Estimated by a model fitted to DFT

Compound, Space group, Case, Theory, Remark, Result
m-HfO2, -, As–F defect pair (AsHf–FO), ML-predicted HSE, -, pairing energy (positive = bound) for Fermi level at the host's own trapped hole's level 0.02 eV
diamond cubic Si, Fd-3m, "interstitial Mn next to interstitial vanadium (V, which isn't a vacancy)", ML-HSE, -, pairing energy (positive = bound) for Mn_i^0 + vanadium_i^+ → (Mn_i-vanadium_i)^+ 1.11 eV
4H-SiC, P63mc, B on C's site next to interstitial Be, surrogate HSE, -, pairing energy (positive = bound) for neutral defects 2.33 eV
monoclinic ZrO2, -, Ta–Cl defect pair (Ta_Zr–Cl_i), surrogate HSE, -, pairing energy (positive = bound) for Ta_Zr^+ + Cl_i^0 → (Ta_Zr-Cl_i)^+ 0.06 eV
C, #227, complex formed by a substitutional Be dopant and a substitutional vanadium dopant, ML-HSE, -, pairing energy (positive = bound) for Fermi level at the conduction band minimum -0.72 eV
sapphire (Al2O3), -, Zn–O defect pair (Zn_Al–O_i), ML-predicted HSE, shallow levels aren't counted, charge-state transition level (0/-) referenced to the VBM 1.93 eV